Surrogate-model predictions

| compound | method | remark | work of separation W_sep [J/m2] |
|---|---|---|---|
| film of Ti₃Al(10-10) (P6₃/mmc) on MoP₂(111) (Cmc2₁) | estimated r2SCAN+rVV10 | - | 3.84 |
| Na(110) on rock salt-type KCl(110) | estimated r2SCAN+rVV10 | this method failed a lab check: a work of adhesion's change between two substrates | 0.29 |
| film of TiGe₂(010) (Fddd) on InF₃(11-20) (R-3c) | estimated r2SCAN+rVV10 | this method failed a lab check: work of separation | 1.32 |
| film of Bi₂O₂Se(103) (I4/mmm) on BAs(110) (F-43m) | estimated r2SCAN+rVV10 | - | 0.91 |
| R-3m NaHF2(01-12) on F-43m BAs(110) | estimated r2SCAN+rVV10 | - | 0.73 |
| film of LiF(100) (Fm-3m) on BeO₂H₂(001) (P2₁2₁2₁) | estimated r2SCAN+rVV10 | - | 0.26 |
| Rh(001) on X2 oxyorthosilicate-type Y₂SiO₅(001) | estimated r2SCAN+rVV10 | this method failed a lab check: a work of adhesion's change between two substrates | 1.3 |
| film of TiN(100) (Fm-3m) on Th(100) (Fm-3m) | estimated r2SCAN+rVV10 | - | 1.92 |
| Fm-3m Ni(100) on Fm-3m Ag(111) | estimated r2SCAN+rVV10 | - | 3.14 |
| film of ZrB₂(11-20) (P6/mmm) on Hf₃Al₃C₅(0001) (P6₃/mmc) | estimated r2SCAN+rVV10 | - | 3.16 |
| film of Li(111) (Im-3m) on LiGa(111) (Fd-3m) | estimated r2SCAN+rVV10 | - | 1.13 |
| film of PtSn₂(111) (Fm-3m) on GaP(100) (F-43m) | estimated r2SCAN+rVV10 | this method failed a lab check: work of separation | 1.17 |
| film of Si(111) (Fd-3m) on ScCl₃(0001) (R-3) | estimated r2SCAN+rVV10 | - | 0.25 |
| P63/mmc Mg(10-11) on P63/mmc Ti3Al(10-10) | estimated r2SCAN+rVV10 | - | 2.48 |
| Fm-3m ScB12(111) on Pnma ThSe2(001) | estimated r2SCAN+rVV10 | this method failed a lab check: work of separation | 1.66 |
| film of PdTe₂(0001) (P-3m1) on NiAl(110) (Pm-3m) | estimated r2SCAN+rVV10 | - | 1.35 |
| film of Ti₅Se₄(100) (I4/m) on NiS(11-20) (R3m) | estimated r2SCAN+rVV10 | - | 1.52 |
| film of YSi₂(11-20) (P6/mmm) on Zr₂Se(100) (Pnnm) | estimated r2SCAN+rVV10 | - | 1.42 |
| film of Ni₃Ge(111) (Pm-3m) on Rh(100) (Fm-3m) | estimated r2SCAN+rVV10 | - | 4.43 |
| film of HfSi₂(010) (Cmcm) on RbLaSe₂(11-20) (R-3m) | estimated r2SCAN+rVV10 | this method failed a lab check: work of separation | 1.06 |
| Pm-3m Ni3Si(100) on Pm-3n V3Sb(100) | estimated r2SCAN+rVV10 | - | 4.68 |
| film of YNi₂(100) (Fd-3m) on TiRu(100) (Pm-3m) | estimated r2SCAN+rVV10 | - | 3.77 |
| film of NbRh₃(110) (Pm-3m) on Mn₂Au(001) (I4/mmm) | estimated r2SCAN+rVV10 | - | 4.23 |
| P6/mmm LaZn5(0001) on I-42m V3S(110) | estimated r2SCAN+rVV10 | - | 2.61 |
| Sr(001) on tugarinovite-type MoO₂(−101) | estimated r2SCAN+rVV10 | this method has passed no lab check, and failed one on pairs that react | 2.18 |
| film of PtO₂(110) (Pnnm) on K₂PtCl₄(001) (P4/mmm) | estimated r2SCAN+rVV10 | - | 0.39 |
| film of TiTc(100) (Pm-3m) on PdHg(101) (P4/mmm) | estimated r2SCAN+rVV10 | - | 2.89 |
| P63/mmc Ta2AlC(0001) on Pm-3m LaB6(111) | estimated r2SCAN+rVV10 | - | 4.33 |
| film of Na(100) (Im-3m) on NiSi₂(110) (Fm-3m) | estimated r2SCAN+rVV10 | - | 1.26 |
| film of InTe(100) (Fm-3m) on As₂Te₃(201) (C2/m) | estimated r2SCAN+rVV10 | this method failed a lab check: work of separation | 0.3 |
| film of ZrRh₃(100) (Pm-3m) on SrSnO₃(001) (Pnma) | estimated r2SCAN+rVV10 | this method failed a lab check: work of separation | 2.74 |
| film of V₂GaC(10-10) (P6₃/mmc) on ZrS₃(001) (P2₁/m) | estimated r2SCAN+rVV10 | this method failed a lab check: work of separation | 0.82 |